Mg3InN3 [Ima2] by ML-r²SCAN shifted to the HSE06 gap → birefringence at 589 nm 0.239
BeCa2P2 [P6_3/mmc] by ML-r²SCAN shifted to the HSE06 gap → birefringence at 589 nm 0.35
Sn3ZnMg6RbI21 [P2_1/c] by ML-r²SCAN+rVV10 shifted to the HSE06 gap → birefringence at 589 nm 0.059
ZnMgF4 [P-1] by ML-r²SCAN+U shifted to the HSE06 gap → birefringence at 589 nm 0.0150
C8H6BrNS [P212121] by ML-r²SCAN+rVV10 shifted to the HSE06 gap → birefringence at 589 nm 0.33
P4H5CoN9 [P2_1/c] by ML-r²SCAN+rVV10 shifted to the HSE06 gap → birefringence at 589 nm 0.084
RbP2IO8 [C2/m] by ML-r²SCAN shifted to the HSE06 gap → birefringence at 589 nm 0.157
RhMgF6 [C2/m] by ML-r²SCAN+rVV10 shifted to the HSE06 gap → birefringence at 589 nm 0.194
C12H16N6O6 [P2_1/c] by ML-r²SCAN shifted to the HSE06 gap → birefringence at 589 nm 0.43
C32H28Cl2O6S2 [C2] by ML-r²SCAN+rVV10 shifted to the HSE06 gap → birefringence at 589 nm 0.31
V3Hf4Te2I6 [I2_12_12_1] by ML-r²SCAN+rVV10 shifted to the HSE06 gap → birefringence at 589 nm 0.54
K2HfBrCl5 [I4mm] by ML-r²SCAN+rVV10 shifted to the HSE06 gap → birefringence at 589 nm 0.0191
NaTlS [Pnma] by ML-r²SCAN shifted to the HSE06 gap → birefringence at 589 nm 0.238
K3Na3ZnCd2Cl12 [P21] by ML-r²SCAN+rVV10 shifted to the HSE06 gap → birefringence at 589 nm 0.0078
BiCu2Cs2Sb [P4mm] by ML-r²SCAN shifted to the HSE06 gap + SOC → birefringence at 589 nm 0.58
Au22H24N2O6 [P-1] by ML-r²SCAN+rVV10 shifted to the HSE06 gap → birefringence at 589 nm 0.66
Sr3Zn2B3O9F [C2] by ML-r²SCAN shifted to the HSE06 gap → birefringence at 589 nm 0.042
Cd4CaS5 [P3m1] by ML-r²SCAN shifted to the HSE06 gap + SOC → birefringence at 589 nm 0.030
FeF2Cl [Imm2] by ML-r²SCAN+U+rVV10 shifted to the HSE06 gap → birefringence at 589 nm 0.216
Sr2RbBr5 [I4/mcm] by ML-r²SCAN shifted to the HSE06 gap + SOC → birefringence at 589 nm 0.0096
Rb4Ag2AsP [Amm2] by ML-r²SCAN+rVV10 shifted to the HSE06 gap → birefringence at 589 nm 0.78
Lu3SbAs2O12 [P-1] by ML-r²SCAN shifted to the HSE06 gap → birefringence at 589 nm 0.048
SnAl2Y2Ba5O13 [P-1] by ML-r²SCAN shifted to the HSE06 gap → birefringence at 589 nm 0.029
K2NaIn2P3O12 [P2_1/c] by ML-r²SCAN shifted to the HSE06 gap → birefringence at 589 nm 0.0088
SbOF [Pnma] by ML-r²SCAN shifted to the HSE06 gap → birefringence at 589 nm 0.153
IrAlS3 [Pnma] by ML-r²SCAN shifted to the HSE06 gap → birefringence at 589 nm 0.227
Li2NaNpS4 [P2/m] by ML-r²SCAN shifted to the HSE06 gap → birefringence at 589 nm 0.73
C8H14Te5 [C2/c] by ML-r²SCAN+rVV10 shifted to the HSE06 gap → birefringence at 589 nm 1.42
AlCsSi2O6 [C2/c] by ML-r²SCAN shifted to the HSE06 gap → birefringence at 589 nm 0.0155
VCrCu2O6 [R3] by ML-r²SCAN+U shifted to the HSE06 gap → birefringence at 589 nm 0.42
LiTl3F6 [P-1] by ML-r²SCAN shifted to the HSE06 gap → birefringence at 589 nm 0.060
Ni2Te3O8 [C2/c] by ML-r²SCAN shifted to the HSE06 gap → birefringence at 589 nm 0.149